Surrogate-model predictions

estimated r2SCAN+rVV10 run on Ti2AlC(0001) (P6_3/mmc)/strontium pyroborate (001) (P2_1/c) (remark: this method failed a lab check: work of separation) finished: work per unit area to separate the interface into two free surfaces = 1.41 J/m²
estimated r2SCAN+rVV10 run on RbSmS2(10-14) (R-3m)/InGaSb2(100) (P-4m2) [zincblende (110)] finished: work per unit area to separate the interface into two free surfaces = 0.48 J/m²
estimated r2SCAN+rVV10 run on gold(100) (Fm-3m)/HfPdSn(100) (F-43m) (remark: this method failed a lab check: work of separation) finished: work per unit area to separate the interface into two free surfaces = 2.86 J/m²
estimated r2SCAN+rVV10 run on P63/m Nb3S4(10-10) on R-3 Mo3Te4(10-11) finished: work per unit area to separate the interface into two free surfaces = 1.2 J/m²
estimated r2SCAN+rVV10 run on aluminum(100) (Fm-3m)/potassium tantalate (100) (Pm-3m) (remark: this method failed a lab check: work of separation) finished: work per unit area to separate the interface into two free surfaces = 0.63 J/m²
estimated r2SCAN+rVV10 run on BaNbO3(111) (Pm-3m)/indium monoselenide (0001) (P6_3/mmc) (remark: this method failed a lab check: work of separation) finished: work per unit area to separate the interface into two free surfaces = 0.99 J/m²
estimated r2SCAN+rVV10 run on pentamolybdenum trisilicide (110) (I4/mcm)/Ca3SnO(110) (Pm-3m) (remark: this method failed a lab check: work of separation) finished: work per unit area to separate the interface into two free surfaces = 1.74 J/m²
estimated r2SCAN+rVV10 run on P4/mbm Mo3B2(110) on Fm-3m Al(111) finished: work per unit area to separate the interface into two free surfaces = 3.97 J/m²
estimated r2SCAN+rVV10 run on Pm-3m YbPd(111) on P6/mmm YSi2(10-10) finished: work per unit area to separate the interface into two free surfaces = 2.89 J/m²
estimated r2SCAN+rVV10 run on niobium monoxide (100) (Pm-3m)/molybdenum ditelluride (001) (P2_1/m) finished: work per unit area to separate the interface into two free surfaces = 1.68 J/m²
estimated r2SCAN+rVV10 run on lithium antimonide (111) (Fm-3m)/magnesium stannide (111) (Fm-3m) finished: work per unit area to separate the interface into two free surfaces = 1.16 J/m²
estimated r2SCAN+rVV10 run on Co2MnSi(211) (Fm-3m)/ZrPtGe(001) (Pnma) finished: work per unit area to separate the interface into two free surfaces = 3.7 J/m²
estimated r2SCAN+rVV10 run on beryllium telluride (110) (F-43m)/neodymium scandate (100) (Pnma) finished: work per unit area to separate the interface into two free surfaces = 1.69 J/m²
estimated r2SCAN+rVV10 run on potassium sulfide (110) (Fm-3m)/lanthanum fluoride selenide (0001) (P6_3/mmc) finished: work per unit area to separate the interface into two free surfaces = 0.9 J/m²
estimated r2SCAN+rVV10 run on ditungsten carbide (010) (Pbcn)/thulium(0001) (P6_3/mmc) finished: work per unit area to separate the interface into two free surfaces = 4.44 J/m²
estimated r2SCAN+rVV10 run on scandium(III) selenide (001) (Fddd)/thallium bromide (110) (Pm-3m) finished: work per unit area to separate the interface into two free surfaces = 0.72 J/m²
estimated r2SCAN+rVV10 run on niobium(111) (Im-3m)/Zr5Ge3(0001) (P6_3/mcm) finished: work per unit area to separate the interface into two free surfaces = 4.23 J/m²
estimated r2SCAN+rVV10 run on Zn(0001) on Hf-ended HfB2(0001) (aluminium diboride structure) (remark: this method has passed no lab check, and failed one on pairs that react) finished: reversible work per unit area to separate the interface into two free surfaces = 3.13 J/m²
estimated r2SCAN+rVV10 run on Pm-3m Ni3Si(100) on Pnma NiSi(011) finished: work per unit area to separate the interface into two free surfaces = 4.18 J/m²
estimated r2SCAN+rVV10 run on P63/mmc Ti3Al(0001) on P2/c Lu2WO6(100) (remark: this method failed a lab check: work of separation) finished: work per unit area to separate the interface into two free surfaces = 1.84 J/m²
estimated r2SCAN+rVV10 run on tantalum diboride (10-11) (P6/mmm)/germanium telluride (11-20) (R3m) (remark: this method failed a lab check: work of separation) finished: work per unit area to separate the interface into two free surfaces = 1.41 J/m²
estimated r2SCAN+rVV10 run on indium(110) (I4/mmm)/pentavanadium trisilicide (100) (I4/mcm) finished: work per unit area to separate the interface into two free surfaces = 3 J/m²
estimated r2SCAN+rVV10 run on I4/m Nb5Se4(100) on I41/amd Sn(110) finished: work per unit area to separate the interface into two free surfaces = 0.8 J/m²
estimated r2SCAN+rVV10 run on MnIr(112) (P4/mmm)/diyttrium carbide (0001) (R-3m) finished: work per unit area to separate the interface into two free surfaces = 3.2 J/m²